ML estimates for real and hypothetical materials.

ML-r²SCAN+rVV10 predicts that C30H24CoN4O8 [P-1] has an estimated energy gap of 1.42 eV. ML-r²SCAN+U predicts that AlCuO4 [I41md] has a me* of 1.65 m_0. ML-r2SCAN predicts that HfZr2TaMo3Se [I-4m2] has an estimated energy gap of 0.00 eV. ML-r2SCAN predicts that MgCrO4 [I41/a] (300 K) has a κ_lat without phonon-isotope scattering of 2.35 W/(m·K). ML-HSE06 gives the (10-14) facet of FeBO3 [R-3c] (from the bulk band edges) an ionization potential (IP) of 8.68 eV. ML-r²SCAN+rVV10 with HSE06 band edges gives LiC (101)/BaBiO3 (10-1) a valence band offset of the film with respect to the substrate of -2.15 eV. ML-DD-RSH-CAM gives Li on Zn's site in ZnBeTe2 [Pmn21] (remark: further charges may be stable) a trap level Et − Ev (0/1-) of 0.03 eV. ML-r2SCAN gives amorphous Fe67Ta12Zr14Ga7 (remark: a learned potential made the glass) an energy of formation of 0.06 eV per atom. ML-HSE06 predicts that Ca2GaGeN [P21/m] has an estimated energy gap of 0.39 eV. ML-HSE06 predicts that MoB2S4 [P3m1] has a high-frequency relative permittivity of 8.3. ML-r²SCAN+rVV10 with HSE06 band edges predicts that Ce (001) on top of fluorite-structured CaF2 (110) has an electron injection barrier of 2.33 eV. ML-HSE06 predicts that SrSc2Ta4Cr3Mo2O22 [P21/c] has an estimated energy gap of 1.66 eV. ML-r²SCAN+rVV10 gives 1L-WS2 on a Nb2CS2 electrode a rigid work of separation of 0.33 J m⁻². ML-r2SCAN gives Ba3Si6O9N4 [P-1] an effective mass of a hole (m*h) of 6.5 m_0. ML-r²SCAN with HSE06 band edges gives CaMg2 on diamond(110) (remark: this method failed a lab check) an electron injection barrier of 4.10 eV. ML-r²SCAN+U gives NbCr3Ru2S4O11 [P-1] a shear elastic modulus of 62 GPa. ML-r2SCAN gives Ga in Cu at 900 K a grain-boundary segregation free energy ΔG_seg of -0.22 eV. ML-r²SCAN+rVV10 gives non-crystalline Ga–Ge–W–O (14.2 at.% Ga, 13.9 at.% Ge, 5.7 at.% W and 66.2 at.% O) (remark: a learned potential made the glass) a tensile modulus of 54 GPa. ML-r²SCAN with HSE06's shift gives non-crystalline Al–Ca–Si–O–N (19.9 at.% Al, 12.4 at.% Ca, 11.9 at.% Si, 35.1 at.% O and 20.6 at.% N) (remark: a learned potential made the glass; this method failed a lab check) an estimated optical band gap (Tauc) of 4.77 eV. ML-HSE06 with spin–orbit coupling gives In0.875Ga0.125As/In0.0625Al0.5Ga0.4375As0.8125P0.1875 on GaAs(001) (remark: this method failed a lab check) a valence band offset of the first layer with respect to the second layer of 0.62 eV. ML-r2SCAN gives the (101) facet of Ir4FeP [P4/nbm] a work function of 4.94 eV. ML-HSE06 predicts that the (110) surface of Ni2TiO4 [P4322] (from the bulk band edges) has an ionization potential (IP) of 6.43 eV. ML-r²SCAN+rVV10 predicts that the (110) surface of Na3VTe2S2 [Cmm2] (from the bulk band edges) has an ionization potential (IP) of 4.75 eV. an ML model of the study of adsorption in HSE06+D4 (starting from r²SCAN's structures) gives the (11-1) facet of KUGeO5 [C2/c] an E_ads of H2O (HSE06+D4) of -1.06 eV. ML-r2SCAN predicts that NiAu2Sn4 [C2/m] has an ωp of 5.93 eV. ML-r²SCAN+rVV10 predicts that CaBi3RuWO11 [P4mm] has an estimated energy gap of 0.36 eV. ML-r2SCAN gives the (0001) facet of K3PaTaNbO9 [P-3m1] (from the bulk band edges) an ionization potential (IP) of 5.15 eV. ML-r2SCAN gives Rh2Si/GaN (000-1) an areal energy density of the interface of 1.81 J m⁻². ML-TASK predicts that Rb4WO5 [I4] has an estimated energy gap of 4.33 eV. ML-r²SCAN+rVV10 gives I4/mmm Sr2ZnN2(001) on Pna21 BiInO3(110) (remark: this method failed a lab check) an interface separation energy of 1.22 J m⁻². ML-r2SCAN gives LiB13C2 [Imma] an enthalpy of formation of -0.22 eV per atom. ML-r2SCAN predicts that one gold and one platinum atom with their lattice sites swapped in AuPt [P4/mmm] (charge: 0) has an E_f (close antisite pair) of 0.19 eV.